Surrogate-model predictions

Task: estimate the ML-estimated r2SCAN+rVV10 result for Fm-3m YPo(100) on P63/mmc BN(0001) (remark: this method failed a lab check: work of separation).
Answer: work of separation 0.4 J/m²

Task: estimate the ML-estimated r2SCAN+rVV10 result for R-3m PdCoO2(01-12) on F-43m InP(100) (remark: this method failed a lab check: work of separation).
Answer: work of separation 1.9 J/m²

Q: What does ML-estimated r2SCAN+rVV10 give for ZnAl$_{2}$O$_{4}$(111) [Fd-3m] on an InF$_{3}$(01-12) [R-3c] substrate?
A: The work of separation is 1.3 J/m².

Task: estimate the ML-estimated r2SCAN+rVV10 result for TiIr$_{3}$(111) [Pm-3m] on a SrAg$_{5}$(0001) [P6/mmm] substrate.
Answer: work of separation 3.1 J/m²

Task: estimate the ML-estimated r2SCAN+rVV10 result for ZrPtGe(001) [Pnma] on an AlP(111)A [F-43m] substrate (remark: this method failed a lab check: work of separation).
Answer: work of separation 2.6 J/m²

Q: What does ML-estimated r2SCAN+rVV10 give for Pb(001) on YAlO3(100) (orthorhombic perovskite structure) (remark: this method failed a lab check: a work of adhesion's change between two substrates)?
A: The work of separation is 0.6 J/m².

Task: estimate the ML-estimated r2SCAN+rVV10 result for Cmcm Sr2Ta2O7(010) on R3m BaTiO3(11-20).
Answer: work of separation 1.1 J/m²

Task: estimate the ML-estimated r2SCAN+rVV10 result for Ir(100) [Fm-3m] on a Sm$_{2}$O$_{2}$S(01-11) [P-3m1] substrate (remark: this method failed a lab check: work of separation).
Answer: work of separation 1.9 J/m²

Q: What does ML-estimated r2SCAN+rVV10 give for FePt(100) [P4/mmm] on a Cs$_{2}$TeCl$_{6}$(100) [Fm-3m] substrate (remark: this method failed a lab check: work of separation)?
A: The work of separation is 0.5 J/m².

Task: estimate the ML-estimated r2SCAN+rVV10 result for TiS$_{3}$(001) [P2$_{1}$/m] on a CaPtF$_{6}$(01-12) [R-3] substrate.
Answer: work of separation 0.3 J/m²

Task: estimate the ML-estimated r2SCAN+rVV10 result for Fm-3m CsH(100) on F-43m CdTe(110).
Answer: work of separation 0.3 J/m²

Task: estimate the ML-estimated r2SCAN+rVV10 result for Ce(001) on TiB(101) (remark: this method has passed no lab check, and failed one on pairs that react).
Answer: work of separation 3.4 J/m²

Q: What does ML-estimated r2SCAN+rVV10 give for Cu$_{2}$CdSnTe$_{4}$(001) [I-42m] on a CaTe(100) [Fm-3m] substrate?
A: The work of separation is 0.6 J/m².

Task: estimate the ML-estimated r2SCAN+rVV10 result for Cu$_{3}$Sn(001) [Pmmn] on a UO$_{2}$F$_{2}$(0001) [R-3m] substrate (remark: this method failed a lab check: work of separation).
Answer: work of separation 0.4 J/m²

Task: estimate the ML-estimated r2SCAN+rVV10 result for P42/mnm TiO2(100) on P3121 BeF2(10-10).
Answer: work of separation 1.5 J/m²

Task: estimate the ML-estimated r2SCAN+rVV10 result for V$_{3}$Ge(110) [Pm-3n] on a Cr$_{3}$C$_{2}$(100) [Pnma] substrate.
Answer: work of separation 6.2 J/m²

Task: estimate the ML-estimated r2SCAN+rVV10 result for the SrCaSi(001)/BaNiO3(10-10) interface.
Answer: work of separation 1.5 J/m²

Task: estimate the ML-estimated r2SCAN+rVV10 result for TaGe$_{2}$(10-11) [P6$_{2}$22] on a Hf$_{3}$Ge(100) [P4$_{2}$/n] substrate.
Answer: work of separation 4 J/m²

Q: What does ML-estimated r2SCAN+rVV10 give for LaNi$_{2}$(110) [Fd-3m] on a MoC(10-10) [P-6m2] substrate?
A: The work of separation is 4.1 J/m².

Task: estimate the ML-estimated r2SCAN+rVV10 result for Pm-3m ScPt(110) on Pm-3m BaSnO3(110) (remark: this method failed a lab check: work of separation).
Answer: work of separation 2.8 J/m²

Task: estimate the ML-estimated r2SCAN+rVV10 result for Rh(111) on B-terminated MoB$_{2}$(0001) (remark: this method has passed no lab check, and failed one on pairs that react).
Answer: work of separation 4.8 J/m²

Task: estimate the ML-estimated r2SCAN+rVV10 result for Ni$_{3}$P(100) [I-4] on a CoSi(110) [P2$_{1}$3] substrate.
Answer: work of separation 3.4 J/m²

Task: estimate the ML-estimated r2SCAN+rVV10 result for Nb(110) on ZrSi(111) (remark: this method has passed no lab check, and failed one on pairs that react).
Answer: work of separation 3.8 J/m²

Q: What does ML-estimated r2SCAN+rVV10 give for Ti$_{5}$Si$_{3}$(10-10) [P6$_{3}$/mcm] on a W(100) [Pm-3n] substrate?
A: The work of separation is 5.2 J/m².